Formula & Symmetry & Case & Theory & Remark & Result \\
\hline
Lu$_{2}$VAuSe$_{4}$F$_{2}$ & C2/m & - & ML-hybrid DFT (HSE06) & - & estimated bandgap 0.36 eV \\
Ba4InBi8 & I4/mmm & - & ML-r²SCAN+rVV10 & - & plasma frequency ω$_{p}$ 4.03 eV \\
UMgPt$_{6}$ & P4/mmm & (103) facet & ML-RPBE & - & energy of sulfur adsorption with the revised Perdew–Burke–Ernzerhof (RPBE) functional -1.65 eV \\
Zr4Ni3As8 & P-4m2 & - & ML-DFT (r2SCAN) & - & bulk modulus B$_{0}$ 130 GPa \\
Cu$_{3}$Au(111)/MgF$_{2}$(100) stack & - & - & ML-r²SCAN+rVV10 & this method failed a lab check & work of separation (WoS) 0.34 J/m2 \\
Sr7Nb4MoO20 & P3m1 & (10-10) surface & ML-r²SCAN+rVV10 & - & surface energy 1.12 J/m2 \\
a-BC:H (39 at.% B, 29 at.% C and 32 at.% H, 1.384 g/cm3) & - & - & ML-r²SCAN+rVV10 & a learned potential made the glass & per-atom formation energy 0.18 eV/atom \\
CaBi$_{2}$O$_{4}$ & C2/c & point defect Pm$_\text{Ca}$, in the growth that favours it most & ML-r²SCAN with HSE06 band edges & further charges may be stable & E$_{form}$ (E$_{F}$ at midgap) -0.43 eV \\
Ta$_{3}$MoRuW & C2 & - & ML-DFT (r2SCAN) & - & G 112 GPa \\
Sr$_{8}$Sb$_{4}$H$_{3}$Cl & I$\bar{4}$2m & - & ML-r²SCAN+rVV10 & - & estimated bandgap 1.61 eV \\
dolomite-type MgSn(BO$_{3}$)$_{2}$ & - & point defect F$_\text{O}$ & ML-r²SCAN with HSE06 band edges & further charges may be stable & trap level E$_{t}$ − E$_{v}$ (0/-1) 4.89 eV \\
Ca$_{2}$Ta$_{2}$As$_{2}$O$_{11}$ & Cmce & - & ML-hybrid DFT (HSE06) & - & high-frequency dielectric constant 3.50 \\